Predictions of a model fitted to DFT for known or invented materials (not calculations):

ZnS0.1875Te0.8125/In0.8125Ga0.1875As on InP(001) was studied in ML-HSE06 + SOC (remark: this method failed a lab check), where its hole barrier from the first layer into the second equals -0.18 eV.

the gallium arsenide/In0.1875Al0.6875Ga0.125As heterojunction, (001) orientation, at the in-plane lattice constant of GaSb was studied in ML-HSE06 + SOC (remark: this method failed a lab check), where its hole barrier from the first layer into the second equals 0.42 eV.

Within ML-HSE06 + SOC, the In0.375Al0.125Ga0.5P/In0.25Al0.6875Ga0.0625P heterojunction, (001) orientation, at the in-plane lattice constant of GaAs (remark: this method failed a lab check) is found to have a hole barrier from the first layer into the second of 0.27 eV.

Within ML-HSE06 + SOC, CdSe/MgS0.4375Te0.5625 on Zn0.75Mg0.25Te(110) (remark: this method failed a lab check) is found to have a hole barrier from the first layer into the second of 0.02 eV.

In0.1875Al0.0625Ga0.75Sb/In0.5Al0.5Sb on CdTe(001) was studied in ML-HSE06 + SOC (remark: this method failed a lab check), where its hole barrier from the first layer into the second equals 0.30 eV.

Within ML-HSE06 + SOC, the gallium antimonide/indium antimonide heterojunction, (001) orientation, at the in-plane lattice constant of InP (remark: this method failed a lab check) is found to have a hole barrier from the first layer into the second of -0.30 eV.

Within ML-HSE06 + SOC, In0.3125Al0.6875As/InAs on GaAs(001) (remark: this method failed a lab check) is found to have a hole barrier from the first layer into the second of -0.56 eV.

the In0.1875Ga0.8125As0.3125Sb0.6875/gallium antimonide heterojunction, (001) orientation, at the in-plane lattice constant of GaSb was studied in ML-HSE06 + SOC (remark: this method failed a lab check), where its hole barrier from the first layer into the second equals -0.08 eV.

the In0.375Ga0.625As0.8125Sb0.1875/In0.1875Ga0.8125As0.375Sb0.625 heterojunction, (001) orientation, at the in-plane lattice constant of InP was studied in ML-HSE06 + SOC (remark: this method failed a lab check), where its hole barrier from the first layer into the second equals -0.37 eV.

the ZnMgSe (Zn fraction 0.1875)/InGaAs (In fraction 0.625) heterojunction, (001) orientation, at the in-plane lattice constant of InP was studied in ML-HSE06 + SOC (remark: this method failed a lab check), where its hole barrier from the first layer into the second equals -1.63 eV.

Within ML-HSE06 + SOC, the InAsP (P fraction 0.5625)/InAsP (P fraction 0.875) heterojunction, (001) orientation, at the in-plane lattice constant of GaSb (remark: this method failed a lab check) is found to have a hole barrier from the first layer into the second of 0.07 eV.

Within ML-HSE06 + SOC, In0.375Ga0.625P/Si0.46875Ge0.53125 on InP(001) (remark: this method failed a lab check) is found to have a hole barrier from the first layer into the second of -0.52 eV.

Si0.09375Ge0.90625/In0.75Al0.25P on InP(001) was studied in ML-HSE06 + SOC (remark: this method failed a lab check), where its hole barrier from the first layer into the second equals 1.09 eV.

Within ML-HSE06 + SOC, In0.3125Ga0.6875As/In0.25Ga0.75As on GaAs(001) (remark: this method failed a lab check) is found to have a hole barrier from the first layer into the second of 0.03 eV.

Within ML-HSE06 + SOC, the germanium/SiGe (Ge fraction 0.5) heterojunction, (001) orientation, at the in-plane lattice constant of Sn (remark: this method failed a lab check) is found to have a hole barrier from the first layer into the second of 0.24 eV.

the AlGaSb (Al fraction 0.4375)/InAsSb (Sb fraction 0.1875) heterojunction, (110) orientation, at the in-plane lattice constant of InAs0.625P0.375 was studied in ML-HSE06 + SOC (remark: this method failed a lab check), where its hole barrier from the first layer into the second equals 0.23 eV.

Within ML-HSE06 + SOC, the InGaP (In fraction 0.5625)/gallium arsenide heterojunction, (001) orientation, at the in-plane lattice constant of Si (remark: this method failed a lab check) is found to have a hole barrier from the first layer into the second of -0.43 eV.

Al0.8125Ga0.1875As0.25P0.75/In0.0625Al0.9375P on GaAs(001) was studied in ML-HSE06 + SOC (remark: this method failed a lab check), where its hole barrier from the first layer into the second equals 0.19 eV.

Within ML-HSE06 + SOC, In0.1875Al0.8125N/In0.125Al0.1875Ga0.6875N on GaN(0001) (remark: this method failed a lab check) is found to have a hole barrier from the first layer into the second of -0.33 eV.

Within ML-HSE06 + SOC, the InAlAs (In fraction 0.5625)/indium phosphide heterojunction, (110) orientation, at the in-plane lattice constant of In0.875Al0.125As (remark: this method failed a lab check) is found to have a hole barrier from the first layer into the second of 0.19 eV.

Within ML-HSE06 + SOC, the InGaAs (In fraction 0.4375)/Hg0.25Mg0.75S0.3125Se0.6875 heterojunction, (001) orientation, at the in-plane lattice constant of InP (remark: this method failed a lab check) is found to have a hole barrier from the first layer into the second of 1.30 eV.

the InGaN (In fraction 0.375)/AlGaN (Al fraction 0.5625) heterojunction, (10−10) orientation, at the in-plane lattice constant of GaN was studied in ML-HSE06 + SOC (remark: this method failed a lab check), where its hole barrier from the first layer into the second equals 0.67 eV.

Within ML-HSE06 + SOC, the AlAsSb (Sb fraction 0.25)/ZnSeTe (Te fraction 0.3125) heterojunction, (001) orientation, at the in-plane lattice constant of ZnTe (remark: this method failed a lab check) is found to have a hole barrier from the first layer into the second of 0.34 eV.

the zinc selenide/InGaP (In fraction 0.125) heterojunction, (001) orientation, at the in-plane lattice constant of GaAs was studied in ML-HSE06 + SOC (remark: this method failed a lab check), where its hole barrier from the first layer into the second equals -0.53 eV.

Within ML-HSE06 + SOC, the GaAsSb (Sb fraction 0.8125)/ZnMgSe (Zn fraction 0.25) heterojunction, (110) orientation, at the in-plane lattice constant of InAs (remark: this method failed a lab check) is found to have a hole barrier from the first layer into the second of 2.08 eV.

Within ML-HSE06 + SOC, the GeSn (Sn fraction 0.125)/SiGe (Ge fraction 0.90625) heterojunction, (110) orientation, at the in-plane lattice constant of Si0.8125Ge0.1875 (remark: this method failed a lab check) is found to have a hole barrier from the first layer into the second of 0.38 eV.

Within ML-HSE06 + SOC, the GaAsP (P fraction 0.625)/InAlP (In fraction 0.1875) heterojunction, (110) orientation, at the in-plane lattice constant of GaAs (remark: this method failed a lab check) is found to have a hole barrier from the first layer into the second of 0.66 eV.

the Al0.1875Ga0.8125As0.3125Sb0.6875/InAlAs (In fraction 0.5) heterojunction, (001) orientation, at the in-plane lattice constant of InP was studied in ML-HSE06 + SOC (remark: this method failed a lab check), where its hole barrier from the first layer into the second equals 0.80 eV.

Within ML-HSE06 + SOC, the InAsP (P fraction 0.6875)/InAlAs (In fraction 0.75) heterojunction, (001) orientation, at the in-plane lattice constant of In0.6875Ga0.3125As (remark: this method failed a lab check) is found to have a hole barrier from the first layer into the second of -0.15 eV.

AlP0.25Sb0.75/CdSe0.9375Te0.0625 on InAs(110) was studied in ML-HSE06 + SOC (remark: this method failed a lab check), where its hole barrier from the first layer into the second equals 0.97 eV.

the In0.8125Al0.1875As0.5P0.5/InGaSb (In fraction 0.75) heterojunction, (001) orientation, at the in-plane lattice constant of InP was studied in ML-HSE06 + SOC (remark: this method failed a lab check), where its hole barrier from the first layer into the second equals -1.37 eV.

Within ML-HSE06 + SOC, the AlGaAs (Al fraction 0.4375)/SiGe (Ge fraction 0.90625) heterojunction, (110) orientation, at the in-plane lattice constant of GaAs (remark: this method failed a lab check) is found to have a hole barrier from the first layer into the second of -0.82 eV.